Surrogate-model predictions

{"compound": "Sn(101) on top of Zn2SnO4(010) [spinel (110)]", "method": "ML-r2SCAN+rVV10", "remark": "this method failed a lab check: work of separation", "work of separation per unit area [J/m2]": 1.7}